Q: What does ML-r2SCAN give for BaHg(NO2)3 in R3?
A: The ε(0) is 9.2.

Q: What does ML-r2SCAN give for palladium containing dissolved carbon at 550 kelvin?
A: The Gibbs energy of GB segregation is -0.26 eV.

Task: estimate the ML-PBEsol result for a (010) slab of ZrAlSi in Pnma.
Answer: work function φ 4.24 eV

Q: What does ML-r2SCAN with HSE06 band edges give for interstitial Li in LiGaS2 in I-42d (remark: further charges may be stable)?
A: The charge-state transition level (+/0) referenced to the VBM is 3.74 eV.

Task: estimate the ML-r2SCAN result for Hf3Ta4C7 in P-43m.
Answer: enthalpy of formation -0.82 eV per atom

Q: What does ML-r2SCAN+rVV10 give for a (10-1) slab of molybdenum difluoride dioxide in P21/c (from the bulk band edges)?
A: The VBM depth below vacuum is 9.44 eV.

Q: What does ML-HSE06 give for a (001) slab of CuPS in Pnma (from the bulk band edges)?
A: The VBM depth below vacuum is 5.20 eV.

Q: What does ML-r2SCAN give for the dilute limit of La doping in germanium in I41/amd?
A: The solution enthalpy referenced to the pure solute element is -0.18 eV.

Task: estimate the ML-r2SCAN+rVV10 result for Sn(100) on top of LaAlO3(10−10) (remark: this method failed a lab check).
Answer: ideal work of separation 0.67 J m⁻²

Q: What does ML-r2SCAN+D3 give for Ge–Sb–Se glass (7 at.% Ge, 17 at.% Sb and 76 at.% Se) (remark: a learned potential made the glass)?
A: The energy of formation (E_form) is -0.07 eV per atom.

Task: estimate the ML-r2SCAN result for the dilute limit of Ir doping in calcium in P4132.
Answer: solution enthalpy referenced to the pure solute element -0.46 eV

Task: estimate the ML-r2SCAN result for Ti–Si–C glass (49 at.% Ti, 28 at.% Si and 23 at.% C, density 2.742 g/cm³) (remark: a learned potential made the glass).
Answer: static dielectric constant 17.6

Q: What does ML-r2SCAN give for La4MgZnAgRh in C2/m?
A: The plasma energy is 2.63 eV.

Q: What does ML-r2SCAN+rVV10 give for amorphous Ga49In33Zr18 oxide (remark: a learned potential made the glass)?
A: The density ρ is 5.82 g/cc.

Q: What does ML-r2SCAN give for a (113) slab of VCuMo5 in P4/nmm?
A: The work function φ is 4.30 eV.

Q: What does ML-r2SCAN give for Zr3Cu4Ge2 in P-62m?
A: The plasma energy is 2.10 eV.